MgP8N14 (space group Cmcm) by ML-r2SCAN with spin–orbit coupling -> valence-band spin-splitting strength α$_v$ 0.0000 eV Å
Al$_6$Hf$_3$La$_3$Pt$_6$Zn (space group Pm-3m) by ML-DFT (r2SCAN) -> elastic tensor component C$_{44}$ 48.4 GPa
Ag$_2$CuO$_{14}$S$_2$W$_2$(010) surface (space group P-1) by ML-DFT (r2SCAN) -> predicted E$_g$,surf 1.01 eV
AlAu$_4$GaU$_4$ (space group P1) by ML-DFT (r2SCAN) -> magnetisation μ$_{0M}$ 0.008 T
Ga$_3$Mn$_9$Si$_2$W (space group Pmm2) by ML-DFT (r2SCAN) -> ε$_2$^inter(2 eV) 20.9
GaAsS₄ (space group I-4, no. 82) by ML-DFT (r2SCAN) -> V/N 24.1 A^3/atom
AlC$_2$FeSc$_5$Zr$_3$ (space group F-43m) by ML-DFT (r2SCAN) -> FM stabilisation energy against the most favourable competing order -6 meV per magnetic atom
AlH$_{12}$O$_{12}$TaZn$_2$ (space group P-3) by ML-r2SCAN+rVV10 -> predicted lowest direct energy gap with spin–orbit effects 4.49 eV
YPS4 (space group I41/acd) by ML-r2SCAN shifted to the HSE06 gap -> predicted absorption edge offset above E$_g$ 0.150 eV
Sc(0001) coating on ZrO2-terminated BaZrO$_3$(001) (cubic perovskite structure) by ML-r2SCAN+rVV10 (remark: this method failed a lab check) -> Young's contact angle 71 °
Ba3Ti2O7 (space group Fmm2) by ML-DFT (r2SCAN) -> mean phonon frequency 295 cm^-1
HoInO$_3$ (space group C2/m), neutral indium-site vacancy, In-rich by ML-DFT (r2SCAN) (remark: 4f moments left out) -> net magnetic moment change Δμ 1.15 Bohr magnetons
BaO$_7$Pu$_2$Rb$_2$ (space group I4/mmm) by ML-DFT (r2SCAN) -> predicted E$_g$ (with SOC) 0.80 eV
Ba$_4$BeO$_{12}$Sn$_3$ (space group Pm-3m) by ML-DFT (r2SCAN) -> R at the reflectance dip 2.8 %
CdScO3 (space group P-1) by ML-r2SCAN+U -> Debye temperature T$_D$ 418 K
O$_6$OsSr$_2$Y (space group Fm-3m), absolute temperature 300 K by ML-DFT (r2SCAN) -> percentage of lattice thermal conductivity from wave-like tunnelling 10.9